crystal	space group	system	method	remark	ε(0/+1) − Ev [eV]
AgCuZnSnTe4	I-4	Cr on Zn's site	ML-r2SCAN+rVV10 with HSE06 band edges	further charges may be stable	0.11
Ca2 O8 Ti3	C2/m	H(i)	ML-DD-RSH-CAM	further charges may be stable	4.59
YPS (Y2Si2O7)	Fd-3m	Si(Y)	ML-DD-RSH-CAM	further charges may be stable	5.99
ordered Mg0.25Zn0.75O	Cm	Al(Mg)	ML-DFT-HSE06	further charges may be stable	3.06
O10 Sc2 Se3	P2_1/c	Cl(O)	ML-r2SCAN with HSE06 band edges	further charges may be stable	2.65
dibarium silicate (Ba2SiO4)	Pbam	N(Si)	ML-DFT-HSE06	further charges may be stable	1.50
Ag1 Ga1 Mg2 Se4	I-42m	V(Ga)	ML-DFT-HSE06	further charges may be stable	0.81
Ca1 In2 O6 Ti1	R3	V(Ti)	ML-DFT-HSE06	further charges may be stable	1.55
Cu2 Mg1 Se1 Si1 Te3	Cm	H(i)	ML-r2SCAN with HSE06 band edges	further charges may be stable	0.44
Mg1 O6 Pd1 Pr2	P2_1/c	V(O)	ML-DD-RSH-CAM	further charges may be stable; 4f levels left out	2.03
Al2GeSe	I-42d	Y on Al's site	ML-DD-RSH-CAM	further charges may be stable	0.48
Cu3NbS4	P-43m	Mg on Cu's site	ML-DFT-HSE06	further charges may be stable	1.82
In2MoO6	P42/mnm	Nb on Mo's site	ML-DD-RSH-CAM	further charges may be stable	1.17
AlGaAs2	P-4m2	As on Al's site	ML-r2SCAN+rVV10 with HSE06 band edges	further charges may be stable	0.95
InAlO3	R-3	Al on In's site	ML-DFT-HSE06	further charges may be stable	0.64
Al2 Ca4 O11 Si2	C2	Mg(Al)	ML-DD-RSH-CAM	further charges may be stable	1.26
Ba5In4Te4S7	Imm2	S on In's site	ML-r2SCAN+rVV10 with HSE06 band edges	further charges may be stable	0.60
Cs1 P3 Sn1 Th1	Cmcm	Se(P)	ML-r2SCAN with HSE06 band edges	further charges may be stable	1.20
Hf1 Mg1 N2	I4_1/amd	C(N)	ML-r2SCAN with HSE06 band edges	further charges may be stable	0.26
Al3 Ca4 Ga3 O16 V2	R-3m	Mg(Ca)	ML-r2SCAN with HSE06 band edges	further charges may be stable	0.68
silver trifluoride	P21/c, no. 14	Tm on the F site	ML-r2SCAN with HSE06 band edges	further charges may be stable; 4f levels left out	1.72
GaAlO3	R32	Si on Ga's site	ML-r2SCAN with HSE06 band edges	further charges may be stable	5.99
Ca2GeS2Se2	P21/m	S on Se's site	ML-r2SCAN+rVV10 with HSE06 band edges	further charges may be stable	0.09
delta-strontium metasilicate	-	La(Sr)	ML-r2SCAN with HSE06 band edges	further charges may be stable	5.68
B36 Mg1 N36	P-3m1	Mg(B)	ML-DD-RSH-CAM	further charges may be stable	0.68
ordered In0.25Ga0.75Sb	P-43m	Sb(In)	ML-DFT-HSE06	further charges may be stable	0.59
calcium metastannate (CaSnO3)	C2	O(i)	ML-DFT-HSE06	further charges may be stable	1.12
Zr3N4	Pnma	interstitial Li	ML-DFT-HSE06	further charges may be stable	2.01
TaW2N5	Pbca	N vacancy	ML-DFT-HSE06	further charges may be stable	0.62
Ta2Zn5Si3Ag4O18	P-1	interstitial H	ML-r2SCAN with HSE06 band edges	further charges may be stable	2.92
Al3SbP2	Cmc21	Br on Al's site	ML-r2SCAN+rVV10 with HSE06 band edges	further charges may be stable	0.80
barium digermanate (BaGe2O5)	Cmce	Cl(O)	ML-r2SCAN with HSE06 band edges	further charges may be stable	3.90